Machine-learning estimates, not calculations

1. monoclinic hafnium oxide (P21/c), Cu–Be complex (Cu_i–Be_Hf): ML-DFT-HSE06 pairing energy ((Be_Hf–Cu_i)^+2 formed from Be_Hf^0 + Cu_i^+2, positive means attraction) 1.61 eV
2. diamond cubic Si (Fd-3m), Bi on Si's site next to interstitial Cu: ML-predicted DFT-HSE06 pairing energy ((Bi_Si–Cu_i)^0 formed from Bi_Si^0 + Cu_i^0, positive means attraction) 0.31 eV
3. rutile germanium dioxide (P42/mnm), Ni–Ge complex (Ni_i–Ge_O): estimated DFT-HSE06 pairing energy ((Ge_O–Ni_i)^-2 formed from Ge_O^-2 + Ni_i^0, positive means attraction) 1.24 eV
4. wurtzite GaN (P63mc), interstitial Co next to interstitial Mn: ML-DFT-HSE06 pairing energy ((Co_i–Mn_i)^0 formed from Co_i^+1 + Mn_i^0 + e⁻, positive means attraction) 0.64 eV
5. bixbyite indium oxide (Ia-3), Na–Ge complex (Na_i–Ge_In): ML-estimated DFT-HSE06 pairing energy (neutral pair from neutral constituents, positive means attraction) -0.17 eV
6. wurtzite zinc oxide, P–Ag complex (PO–AgZn): estimated DFT-HSE06 pairing energy ((Ag_Zn–P_O)^+4 formed from Ag_Zn^+1 + P_O^+3, positive means attraction) 3.02 eV
7. α-Al2O3 (R-3c), N on O's site next to interstitial Cr: ML-estimated DFT-HSE06 pairing energy ((N_O–Cr_i)^-1 formed from N_O^-1 + Cr_i^0, positive means attraction) 0.37 eV
8. monoclinic zirconia, K–As complex (KZr–AsO): ML-DFT-HSE06 pairing energy ((As_O–K_Zr)^-4 formed from As_O^-1 + K_Zr^-3, positive means attraction) -0.33 eV
9. wurtzite aluminum nitride, H–Ti complex (H_i–Ti_Al): ML-estimated DFT-HSE06 pairing energy ((Ti_Al–H_i)^+2 formed from Ti_Al^+1 + H_i^+1, positive means attraction) -0.44 eV
10. rutile tin dioxide (P42/mnm), F–Ag complex (F_i–Ag_Sn): ML-DFT-HSE06 pairing energy ((Ag_Sn–F_i)^+1 formed from Ag_Sn^+1 + F_i^0, positive means attraction) 0.63 eV
11. zircon-type hafnium silicate, Cu–Mn complex (Cu_i–Mn_Si): ML-estimated DFT-HSE06 pairing energy ((Mn_Si–Cu_i)^-1 formed from Mn_Si^-2 + Cu_i^+1, positive means attraction) 1.74 eV
12. 4H-silicon carbide, P–Ba complex (PSi–BaC): ML-DFT-HSE06 pairing energy ((Ba_C–P_Si)^+3 formed from Ba_C^+2 + P_Si^+1, positive means attraction) 0.07 eV
13. zinc-blende boron nitride, complex of interstitial vanadium and interstitial O: surrogate DFT-HSE06 pairing energy (EF at the VBM, positive means attraction) 0.94 eV
14. zinc-blende ZnS, N–Ag complex (N_i–Ag_Zn): ML-estimated DFT-HSE06 pairing energy ((Ag_Zn–N_i)^-1 formed from Ag_Zn^-1 + N_i^0, positive means attraction) 0.35 eV
15. α-quartz silica (P3221), vacancy–Sr complex (VO–SrSi): ML-predicted DFT-HSE06 pairing energy (EF at the VBM, positive means attraction) 2.26 eV
16. c-boron arsenide, C–S complex (C_i–S_As): ML-estimated DFT-HSE06 pairing energy (neutral pair from neutral constituents, positive means attraction) 0.94 eV
17. β-gallium oxide (C2/m), Co–Cd complex (Co_i–Cd_Ga): ML-DFT-HSE06 pairing energy ((Cd_Ga–Co_i)^+2 formed from Cd_Ga^0 + Co_i^+2, positive means attraction) 0.51 eV
18. wurtzite beryllium oxide (P63mc), B–B complex (BBe–BBe): ML-DFT-HSE06 pairing energy ((B_Be–B_Be)^-5 formed from B_Be^-4 + B_Be^-1, positive means attraction) -0.04 eV
19. beta-silicon nitride, K–P complex (K_i–P_Si): surrogate DFT-HSE06 pairing energy (neutral pair from neutral constituents, positive means attraction) 3.8 eV
20. Si2N2O (Cmc21), N on O's site next to interstitial vanadium (V, which isn't a vacancy): estimated DFT-HSE06 pairing energy (EF at the CBM, positive means attraction) -0.27 eV
21. hexagonal La2O3 (P-3m1), C on La's site next to Re on La's site: ML-predicted DFT-HSE06 pairing energy ((C_La–Re_La)^+2 formed from C_La^+1 + Re_La^+1, positive means attraction) 0.91 eV
22. zinc-blende gallium phosphide, vacancy–Sc complex (VGa–ScGa): estimated DFT-HSE06 pairing energy (neutral pair from neutral constituents, positive means attraction) 0.14 eV
23. IGZO (InGaZnO4) (P2/m), Li–Ca complex (LiZn–CaGa), an ordered alloy: ML-estimated DFT-HSE06 pairing energy (neutral pair from neutral constituents, positive means attraction) 0.47 eV
24. cuprite (cuprous oxide), O–Nb complex (OCu–NbCu): surrogate DFT-HSE06 pairing energy (EF at the VBM, positive means attraction) -0.04 eV
25. diamond-cubic Ge (Fd-3m), C on Ge's site next to Ti on Ge's site: surrogate DFT-HSE06 pairing energy (EF at the VBM, positive means attraction) 0.35 eV
26. 2H-WS2 (P63/mmc), As on W's site next to a vacancy of W: ML-predicted DFT-HSE06 pairing energy ((As_W–V_W)^0 formed from As_W^0 + V_W^0, positive means attraction) 0.4 eV